Surrogate-model predictions for known or invented materials (not calculations)

[ML-r²SCAN+rVV10 with HSE06 band edges] Pm-3m Ti3AlC(110) on Pm-3m SrTiO3(100) (remark: this method failed a lab check): n-type SBH = 0.22 eV
[ML-r²SCAN+rVV10 with HSE06 band edges] R-3m Bi(01-12) on P63/mmc InGaO3(11-20), fit 2 (remark: this method failed a lab check): n-type SBH = 0.45 eV